Surrogate-model predictions

α-Al2O3, Zn in interstitial configuration carrying total charge 0 by ML-predicted r2SCAN → migration barrier 1.32 eV
SiC, La on the C site paired with a C vacancy with charge -2, 3C by estimated r2SCAN → hopping barrier for long-range diffusion 4.89 eV
YF3, Cr interstitial in the +3 charge state, orthorhombic by surrogate r2SCAN → kinetic barrier to long-range diffusion 1.91 eV
ZnS (F-43m), Si migration by the interstitial mechanism, zinc-blende, charge 0 by surrogate r2SCAN → migration barrier 0.84 eV
AlAs (F-43m), interstitial tin diffusion, zinc-blende, charge +2 by ML-estimated HSE06 → rate-limiting migration barrier 1.47 eV
ZrO2 (P42/nmc), chlorine migration by the vacancy mechanism, tetragonal, on O's site, paired with a vacancy of O, charge +3 by ML-predicted r2SCAN → migration energy 1.24 eV